ML estimates (not first-principles results):

| compound | space group | case | functional | result |
|---|---|---|---|---|
| Ag2BaSe3Tl | P63/mcm | - | ML-r2SCAN+rVV10 | spectral reflectance R(λ) at 650 nm 22.7 % |
| NaS6ScZr2 | P-31m | - | ML-r2SCAN+rVV10 and r2SCAN | frequency of the highest polar LO mode 371 cm^-1 |
| AgCl(100) (Fm-3m)/AlAs(110) (F-43m) stack | - | - | ML-r2SCAN+rVV10 | interface dipole potential -0.84 eV |
| Ag5Cu5Hf16Pb4 | R3m | - | ML-DFT (r2SCAN) | interband ε2 at 5 eV 8.8 |
| BrO2SbSn | Cmcm | T/K = 300 | ML-DFT (r2SCAN) | 90% quantile of the κL-weighted phonon frequency distribution 319 cm^-1 |
| Cd14Co6Ni21ScSn13 | Cmmm | - | ML-DFT (r2SCAN) | interband ε2 at 1.25 eV 27.6 |
| Bi2KMg2 | P-3m1 | - | ML-r2SCAN+rVV10 shifted to the HSE06 gap | RI at 589 nm (polarization ⊥ c) 3.17 |
| AuLa6Zn5 | Cmmm | - | ML-DFT (r2SCAN) | average interband contribution to Im(ε) in the 800–2500 nm range 33.8 |